Crystal; Symmetry; Case; Functional; Remark; Result
amorphous Si0.7Ta0.3O1.31N0.56 on a 1L MoS2 substrate; -; -; ML-r²SCAN with hybrid band edges; "a learned potential made the glass; this method failed a lab check"; electron injection barrier 1.53 eV
LaCuSe2; P21/c; N on Se's site; ML-HSE06; further charges may be stable; (0/-1) charge transition level above the VBM 0.00 eV
WMoO4; P21/c; Mo and W on each other's sites, charge: 0; ML-r²SCAN+U; -; E_f (close antisite pair) -0.01 eV
CaNiRuB2(010); Fdd2, no. 43; -; ML-r2SCAN; -; ΔE_H* (r2SCAN) -0.97 eV
Ho3GdO6; R-3, no. 148; -; ML-r2SCAN; -; formation enthalpy -3.87 eV/atom
amorphous La72Al22Mo6 oxide; -; -; ML-r²SCAN+rVV10; a learned potential made the glass; elastic modulus 83 GPa
LaZrPa3Sb5; P-3m1, no. 164; -; ML-r²SCAN+rVV10; -; estimated bandgap 0.00 eV
Sr2GeGa; Pmc21; (011) surface; ML-RPBE; -; E_ads(H) from RPBE -0.40 eV
MgZn3Bi2O9; P-31m; -; ML-PBEsol+U; -; high-frequency dielectric constant 6.67
crystalline AlTaN2 on amorphous Al2O3; -; -; ML-r2SCAN; "a learned potential made the glass; this method failed a lab check"; effective workfunction Φ_eff 4.03 eV
TaTeO5; P1, no. 1; interstitial Ta diffusion, ion charge: 2, path: the easiest; ML-HSE06 on a learned potential's paths; -; barrier height for migration 2.08 eV
monolayer MoSe2 on HfSiS; -; -; ML-r²SCAN+rVV10; -; work of separation without relaxation 0.30 J/m^2
AsPuO4; Imm2; -; ML-r2SCAN; -; formation enthalpy -2.38 eV/atom
melilite-type Sr2ZnGe2O7(101); -; -; ML-r2SCAN; -; ionization potential 5.78 eV
Rb10Ba7Pd2C14O46; P4/mmm, no. 123; -; ML-r2SCAN; -; formation enthalpy -2.00 eV/atom
V4AlC3; P63/mmc, no. 194; neutral Al-site vacancy (v(Al)), Al-rich conditions; ML-r2SCAN; -; energy of formation 2.41 eV
ZnS0.4375Se0.5625/GaP0.9375Sb0.0625 on GaAs(001); -; -; ML-HSE06 + SOC; this method failed a lab check; conduction-band offset (GaP0.9375Sb0.0625 minus ZnS0.4375Se0.5625) -0.06 eV
hexagonal BaAgSb(0001) deposited on α-Mg3Sb2(10-11); -; -; ML-r²SCAN+rVV10; this method failed a lab check; ideal work of separation 0.83 J/m^2
AcZnGa3; I4mm, no. 107; -; ML-r²SCAN+rVV10; -; compression modulus 75 GPa
CoC2O4·4H2O; P-1, no. 2; -; ML-r²SCAN+U; -; formation enthalpy -1.16 eV/atom
BaSrLaAlSe5; Fmmm, no. 69; Al-site vacancy (V(Al)), under the most favorable growth conditions for the defect; ML-r²SCAN+rVV10 with HSE06 band edges; further charges may be stable; defect formation enthalpy with the Fermi energy at midgap 1.24 eV
two-layer NbCrSe5 slab; -; -; ML-r²SCAN+rVV10; this method failed a lab check; W_sep 0.411 J/m^2
BPtSn; P21/m, no. 11; -; ML-r2SCAN; -; compression modulus 126 GPa
P21/c MoO2(010) on P-3m1 HfS2(0001); -; -; ML-r²SCAN+rVV10 with HSE06 band edges; this method failed a lab check; n-type Schottky barrier 0.98 eV